crystal, functional, remark, electron barrier [eV]
cubic GaSb(110) with a cubic TiC(100) overlayer, ML-r2SCAN+rVV10 with HSE06 band edges, this method failed a lab check, 0.4
Fm-3m Pt(110) on F-43m TiCoSb(110), ML-r2SCAN+rVV10 with HSE06 band edges, this method failed a lab check, 0.7